Estimates from a network trained on simulations for materials that may not exist (not first-principles results):

At the ML-r2SCAN+rVV10 with HSE06 band edges level, the interface between K(110) and fluorite-structured CeO$_{2}$(111) shows an electron barrier of 0.67 eV.
At the ML-r2SCAN+rVV10 level, amorphous Si93O7 at 2.382 g/cm³ (remark: a learned potential made the glass) shows a Young's modulus of 116 GPa.